Output of a DFT surrogate for real and hypothetical materials (not calculations)

Calculations on TbRuSn2 (space group P-1) with ML-r2SCAN yield a bulk modulus of 92 GPa. With ML-r2SCAN, we obtain for V4FeGe (space group Amm2) a bulk modulus of 155 GPa. With ML-r²SCAN+D4, we obtain for AsF3 (space group Ama2) a bulk modulus of 12.5 GPa. Calculations on Y2Ir2Ga (space group C2/c) with ML-r2SCAN yield a bulk modulus of 123 GPa.